Properties predicted by machine learning for materials that may not exist:

Task: estimate the ML-r2SCAN+rVV10 result for indium lanthanum tungsten oxide glass (La/(In+La+W) = 0.14, W/(In+La+W) = 0.06) (remark: a learned potential made the glass).
Answer: density 6.83 g/cm³

Q: What does ML-r2SCAN+rVV10 give for amorphous Hf50Nb32Mg11Al7 oxide (remark: a learned potential made the glass)?
A: The density is 6.87 g/cm³.

Q: What does ML-r2SCAN+rVV10 give for hafnium aluminum silicon oxide glass (Al/(Hf+Al+Si) = 0.21, Si/(Hf+Al+Si) = 0.13) (remark: a learned potential made the glass)?
A: The density is 7.49 g/cm³.

Task: estimate the ML-DFT (r2SCAN) result for amorphous Co55Ta36Nb9 (remark: a learned potential made the glass).
Answer: density 12.70 g/cm³

Task: estimate the ML-r2SCAN+rVV10 result for Ta–Ge–Se glass (51 at.% Ta, 4 at.% Ge and 45 at.% Se) (remark: a learned potential made the glass).
Answer: density 10.42 g/cm³

Task: estimate the ML-r2SCAN+rVV10 result for amorphous Ni33Zn32Sn21Ga14 oxide (remark: a learned potential made the glass).
Answer: density 5.89 g/cm³

Q: What does ML-r2SCAN+rVV10 give for amorphous Zr75Fe25 oxide (remark: a learned potential made the glass)?
A: The density is 5.47 g/cm³.

Task: estimate the ML-r2SCAN+rVV10 result for germanium magnesium silicon oxide glass (Mg/(Ge+Mg+Si) = 0.32, Si/(Ge+Mg+Si) = 0.31) (remark: a learned potential made the glass).
Answer: density 3.37 g/cm³

Task: estimate the ML-r2SCAN+rVV10 result for GeTeSe glass (atomic ratio Ge:Te:Se = 20:40:40) (remark: a learned potential made the glass).
Answer: density 4.84 g/cm³

Q: What does ML-r2SCAN+rVV10 give for amorphous Sn73Ga20W7 oxide (remark: a learned potential made the glass)?
A: The density is 6.41 g/cm³.

Q: What does ML-r2SCAN+rVV10 give for amorphous As89Zr11 oxide (remark: a learned potential made the glass)?
A: The density is 4.16 g/cm³.

Q: What does ML-r2SCAN+rVV10 give for Ag–As–Sb glass (36 at.% Ag, 40 at.% As and 24 at.% Sb) (remark: a learned potential made the glass)?
A: The density is 7.08 g/cm³.

Q: What does ML-r2SCAN+rVV10 give for lanthanum tellurium aluminum oxide glass (Te/(La+Te+Al) = 0.22, Al/(La+Te+Al) = 0.09) (remark: a learned potential made the glass)?
A: The density is 5.86 g/cm³.

Task: estimate the ML-r2SCAN+rVV10 result for amorphous Si76B13Mg11 oxynitride with 6% N (remark: a learned potential made the glass).
Answer: density 2.31 g/cm³

Task: estimate the ML-r2SCAN+rVV10 result for ZrScON glass (35.6 at.% Zr, 2.7 at.% Sc, 34.5 at.% O and 27.1 at.% N) (remark: a learned potential made the glass).
Answer: density 5.49 g/cm³

Q: What does ML-r2SCAN+rVV10 give for Ge–Te–Se glass (18 at.% Ge, 22 at.% Te and 60 at.% Se) (remark: a learned potential made the glass)?
A: The density is 4.57 g/cm³.